bilayer of Ca2N by ML-r²SCAN+rVV10 (remark: this method failed a lab check) => work of adhesion (Wad) 0.504 J/m2
Hf2Zr3Ti15Sn20 (I-4) by ML-r²SCAN => estimated E_gap 0.00 eV
AlRbSiO4 (Pna21) by ML-r²SCAN => formation energy per atom -3.01 eV/atom
Mg5P2Te2 (P42/nmc), Te vacancy, in the growth that favours it most by ML-r²SCAN+rVV10 with HSE06 band edges (remark: further charges may be stable) => defect formation enthalpy with the Fermi energy at midgap 1.13 eV
Zr3La4O12 (P1), N replacing O by ML-HSE (remark: further charges may be stable) => (+/0) defect level above the top of the valence band 1.97 eV
Zn2AuSn (Fm-3m), (100) facet by ML-r²SCAN => γ_surf 0.46 J/m2
Cu3Ta11Sr5O34 (P31m) by ML-r²SCAN => r2SCAN electronic dielectric constant 4.89
V15Sr2NaO40 (P3c1) by ML-r²SCAN => mh* 7.1 m₀